Estimates, from a fitted model

For each compound: ML-estimated static dielectric constant; ML-estimated Debye temperature θ_D [K]; ML-estimated coefficient of thermal conductivity [W/(m K)]; ML-estimated enthalpy of formation from the elements [eV/atom]
Zn2FeSbMoO8 | 12 351 1.8 -1.78
LiAlC | 14 960 26 -0.37
Ce3.6Ho0.4Si4O3.36N6.82Cl0.82 (P2_13) | 13 467 4.1 -2.33
NbNdO6Ti | 35 467 2.1 -3.35
SrSn0.24Ti0.76O3 (P4mm) | 170 511 3.4 -3.24
Bi(AlO2)3 | 12 483 4.1 -2.82
KSi2As3 | 12 236 4.7 -0.36
Tl2PtSe3 | 26 142 0.9 -0.33
Hg0.75Cd0.25I2 | 10 96.1 0.42 -0.42
PbPt3Ti4O12 | 90 429 3.0 -2.16
Bi0.87Sr0.13FeO3 | 44 342 2.9 -1.61
Ba3CoP2O9 (P-3m1) | 11 381 2.3 -2.95
SrTl2S2 | 19 160 1.2 -1.17
LuF2.94Cl0.06 | 10 343 2.8 -4.30
BeAlGeO4(OH) | 7.1 712 6.5 -2.52
Sr3SbBO3 | 11 306 2.3 -2.54